{"compound": "As2Cd2CuO8(011) surface", "space_group": "#2", "system": "from the bulk band edges", "method": "ML-HSE06", "ionization energy [eV]": 7.7}
{"compound": "Nb3Al2Si4Sb3Te6", "space_group": "Pmmn", "method": "ML-r2SCAN+rVV10", "modulus of rigidity [GPa]": 34}
{"compound": "W(110) on N-ended TaN(11−21) (ε-TaN structure)", "method": "ML-r2SCAN+rVV10", "remark": "this method failed a lab check", "interfacial work of separation [J/m^2]": 4.0}
{"compound": "tetragonal MoO2(101) with a trigonal GeO2(10-10) overlayer", "method": "ML-r2SCAN+rVV10", "remark": "this method failed a lab check", "interfacial work of separation [J/m^2]": 3.2}
{"compound": "C3O2W4(0001) surface", "space_group": "#166", "method": "ML-r²SCAN", "r²SCAN ΔE_ads(H) [eV]": -0.5}
{"compound": "tetragonal ZnP2(001) with a cubic HfRu(110) overlayer", "method": "ML-r2SCAN+rVV10", "remark": "this method failed a lab check", "interfacial work of separation [J/m^2]": 2.3}
{"compound": "cubic Pd(100)/tetragonal ZnAl2Te4(100)", "method": "ML-r2SCAN+rVV10 with HSE06 band edges", "remark": "this method failed a lab check", "n-SBH [eV]": 1.7}
{"compound": "CoGaAl2O6", "space_group": "P2/c", "system": "(121) surface, from the bulk band edges", "method": "ML-HSE06", "ionization energy [eV]": 8.4}